Calculated results with some random noise added

Q: What does approximate HSE06 give for substitutional nitrogen on the boron sublattice paired with silicon at a boron site in bulk hexagonal BN (remark: the host may rearrange around N_B–Si_B(0); the host may rearrange around N_B–Si_B(-1))?
A: The energy of the 0/-1 transition below the conduction band bottom is 1.48 eV.